## Ta5TiAl12Mo3C15 (R3m)
ML-r2SCAN results
ρ(300 K): 50 μΩ·cm

## Sc5O5F (C2/m)
ML-PBEsol results
ρ(300 K): 37.2 μΩ·cm

## MgSc3Mn3N4 (R3m)
ML-r2SCAN results
ρ(300 K): 69 μΩ·cm

## Ta7V18C3N18 (Aea2)
ML-r2SCAN results
ρ(300 K): 31.6 μΩ·cm

## PrCuPb (I-42m)
ML-r2SCAN results
ρ(300 K): 51 μΩ·cm

## LiNiIn2 (Fm-3m)
ML-r2SCAN results
ρ(300 K): 7.5 μΩ·cm

## Th4Te5 (I4/m)
ML-r2SCAN results
ρ(300 K): 62 μΩ·cm

## YH2 (Fm-3m)
ML-r2SCAN results
ρ(300 K): 15.8 μΩ·cm